Approximate values: calculated results with some random noise added.

At the approximate HSE06 hybrid DFT level, the migration barrier (within the (0 0 1) plane) for Pt migration by the interstitial mechanism in SiC (P63mc, 4H, charge 0) is about 0.78 eV.
The predicted migration barrier (in all three dimensions) for migration of the Ni interstitial in anatase TiO$_2$ (#141, q = +2, unpaired electrons: 2), using approximate HSE06 hybrid DFT, is about 1.19 eV.
With exchange and correlation described by approximate r2SCAN meta-GGA, the migration barrier (within the (1 0 0) plane) for Ar migration by the interstitial mechanism in HfO2 (P21/c, monoclinic, charge 0) is 2.86 eV.
For migration of the S interstitial in Si (q = 0), the migration barrier (in all three dimensions) at the approximate HSE06 hybrid DFT level of theory is about 1.7 eV.
For the migration barrier (within the (0 0 1) plane) for migration of the N interstitial in anatase TiO$_2$ (#141, q = -1), the approximate HSE06 hybrid DFT value is 2.0 eV.
For reference, the approximate r2SCAN meta-GGA migration barrier (within the (1 0 0) plane) for Cl migration by the interstitial mechanism in ZrO2 (P21/c, monoclinic, charge +1) (remark: The r2SCAN search in 96 sites also met a path whose top is at only about 1.2 eV) is about 1.71 eV.
The approximate HSE06 hybrid DFT migration barrier (within the (0 0 1) plane) for migration of the Cl interstitial in bulk 2H-WSe$_2$ (#194, q = -1) (remark: r2SCAN's barrier changed by -0.29 eV from the smaller supercell to the larger, so it may not be converged in the cell's size) is about 1.60 eV.
The migration barrier (within the (0 0 1) plane) obtained with approximate r2SCAN meta-GGA for vacancy-assisted diffusion of substitutional Cl on O sites in tetragonal SnO (#129, q = +1) is about 1.2 eV.
In the approximate HSE06 hybrid DFT description of migration of the Cr interstitial in θ-Al$_2$O$_3$ (#12, q = 0, unpaired electrons: 4), the migration barrier (along [0 1 0]) is 0.08 eV.
